Estimates from a network trained on simulations for real and hypothetical materials

When the (001) facet of Ag2Cr2O7 (space group Pnma) is calculated with ML-DFT (r2SCAN), the ionization potential is 6.99 eV. When the (001) facet of TeS5 (space group C2) is calculated with ML-r2SCAN+rVV10, the ionization potential is 5.55 eV. We ran ML-DFT (r2SCAN) on the (01-12) surface of NaMoS2 (space group R-3) and found that its ionization potential is 4.07 eV. We ran ML-DFT (r2SCAN) on the (10-2) facet of Lu2TiO5 (space group P21/c) and found that its ionization potential is 6.46 eV. We ran ML-DFT (r2SCAN) on the (001) surface of CuAl3Tl2Te2 (space group P-4m2) and found that its ionization potential is 3.82 eV. We ran ML-DFT (r2SCAN) on the (210) facet of FeSeS (space group P213) and found that its ionization potential is 5.11 eV. We ran ML-r2SCAN+rVV10 on the (01-12) surface of Pb3CdSe4 (space group R-3m) and found that its ionization potential is 4.89 eV. We ran ML-DFT (r2SCAN) on the (110) facet of chalcopyrite MgGeAs2 and found that its ionization potential is 5.40 eV. We ran ML-DFT (r2SCAN) on the (21-1) facet of SiMo2O8 (space group P2/c) and found that its ionization potential is 8.57 eV. We ran ML-r2SCAN+rVV10 on the (1-10) facet of Rb8Mg6Cd3Hg3S16 (space group P1) and found that its ionization potential is 4.48 eV. We ran ML-DFT (r2SCAN) on the (010) surface of CuKTe2 (space group Pna21) and found that its ionization potential is 3.99 eV. We ran ML-DFT (r2SCAN) on the (10-3) facet of MnMgO2 (space group P21) and found that its ionization potential is 3.72 eV. We ran ML-DFT (r2SCAN) on the (21-31) surface of La6TeO12 (space group R-3) and found that its ionization potential is 5.44 eV. When the (11-20) facet of BaNiO3 (space group P63cm) is calculated with ML-r2SCAN+U, the ionization potential is 4.34 eV. We ran ML-DFT (r2SCAN) on the (010) facet of CdIn2S4 (space group Imma) and found that its ionization potential is 6.20 eV. We ran ML-r2SCAN+rVV10 on the (103) surface of VHTeSe (space group I-4) and found that its ionization potential is 5.21 eV. When the (001) facet of Ba2YPaO6 (space group Fm-3m) is calculated with ML-r2SCAN+rVV10, the ionization potential is 4.04 eV. We ran ML-DFT (r2SCAN) on the (100) facet of K2FeP2S6 (space group P21/c) and found that its ionization potential is 4.17 eV. We ran ML-DFT (r2SCAN) on the (100) facet of LaAl3Te6 (space group I422) and found that its ionization potential is 5.67 eV. When the (11-20) facet of K3LaTe2O9 (space group P63/mmc) is calculated with ML-r2SCAN+D4, the ionization potential is 6.04 eV. When the (10-2) surface of Mg2TaN3 (space group P21/c) is calculated with ML-DFT (r2SCAN), the ionization potential is 4.54 eV. We ran ML-DFT (r2SCAN) on the (10-10) facet of ZnPdTeO6 (space group P321) and found that its ionization potential is 7.36 eV. When the (210) facet of Al3GaN4 (space group Pmn21) is calculated with ML-r2SCAN+rVV10, the ionization potential is 5.93 eV. When the (100) facet of SiTeS (space group I212121) is calculated with ML-r2SCAN+rVV10, the ionization potential is 5.51 eV.